{"compound": "KS2Sb", "space_group": "No. 166", "method": "ML-HSE06, on the structure from r2SCAN+rVV10", "ε_∞ (HSE06)": 7.51}
{"compound": "Ag2GeS4Sr", "space_group": "No. 40", "method": "ML-r²SCAN", "ε_elec from r2SCAN": 5.92}
{"compound": "Se3Si", "space_group": "No. 9", "method": "ML-HSE06", "high-frequency dielectric constant": 5.54}
{"compound": "LiO3P", "space_group": "No. 52", "method": "ML-r²SCAN", "high-frequency dielectric constant": 2.41}
{"compound": "BaCd2CrO11V2", "space_group": "No. 62", "method": "ML-r2SCAN and HSE06", "high-frequency dielectric constant": 3.67}
{"compound": "La2NbNiO10SiV", "space_group": "No. 12", "method": "ML-r²SCAN", "high-frequency dielectric constant": 4.90}
{"compound": "Br5CsNa4", "space_group": "No. 12", "method": "ML-r2SCAN and r2SCAN+rVV10", "high-frequency dielectric constant": 2.69}
{"compound": "N4PYZn2", "space_group": "No. 121", "method": "ML-HSE06", "high-frequency dielectric constant": 5.41}
{"compound": "O6TiZr2", "space_group": "No. 81", "method": "ML-r2SCANh", "high-frequency dielectric constant": 5.14}
{"compound": "CaF8Sb2", "space_group": "No. 5", "method": "ML-HSE06", "high-frequency dielectric constant": 2.42}
{"compound": "Rb4Li2Y3Sc2InTe12", "space_group": "R-3m", "method": "ML-HSE06", "high-frequency dielectric constant": 6.49}
{"compound": "As2H7Si2", "space_group": "No. 2", "method": "ML-r²SCAN", "ε_elec from r2SCAN": 3.51}